compound; symmetry; method; result
orthorhombic tetrachlorostannane; Cmmm, No. 65; ML-HSE06; electronic permittivity 3.0
Cd2Sb2O7; P3121; ML-HSE06; electronic permittivity 4.0
trigonal nickel protactinium oxide NiPa2O6; P321, No. 150; ML-HSE06; electronic permittivity 4.7
orthorhombic Li2ZnSiSe2S2; Fmm2, No. 42; ML-r2SCAN; electronic permittivity 4.9
cubic Be4SO7; F-43m, No. 216; ML-HSE06; electronic permittivity 2.8
monoclinic nickel titanium oxide Ni2Ti3O8; C2/m, No. 12; ML-r2SCAN; electronic permittivity 5.7
RbReCl4; Cmcm; ML-r2SCAN; electronic permittivity by r2SCAN 3.6
AgRhS2; P21/m; ML-r2SCAN; electronic permittivity by r2SCAN 12
Co2(AsO4)Br; P21/m; ML-r2SCAN+U and HSE06; electronic permittivity 3.6
cubic gadolinium zirconate; Fd-3m, No. 227; ML-HSE06; electronic permittivity 4.2
orthorhombic CsAgSiAs2; Cmme, No. 67; ML-r2SCAN; electronic permittivity by r2SCAN 7.6
monoclinic Cs3SiS3; C2/c, No. 15; ML-r2SCAN; electronic permittivity by r2SCAN 3.6
Rb2KCoF6; Immm; ML-r2SCAN+U and HSE06; electronic permittivity 2.2
tetragonal gallium zirconium niobium oxide GaZrNbO6; I-4, No. 82; ML-r2SCANh; electronic permittivity 5.0
tetragonal thallium iron chromium fluoride Tl2FeCrF6; I4/mmm, No. 139; ML-r2SCAN+U and PBEsol+U; electronic permittivity 3.6
triclinic La6Ga12Co10C5O42; P-1, No. 2; ML-HSE06; electronic permittivity 3.9